Estimated by a model fitted to DFT

crystal  case  method  binding energy associated with Si_O(0) + Li_i(+1) → Si_O–Li_i(+1) [eV]
monoclinic HfO2  interstitial Li atom adjacent to Si on the O sublattice  estimated HSE06  0.46